Compound  Theory  Interface dipole [eV]
magnesium heptaboride (001)/strontium carbonate (001) stack  ML-r2SCAN+rVV10  3.3
indium germanate (010)/KTbS2(10-14) stack  ML-r2SCAN+rVV10  0.5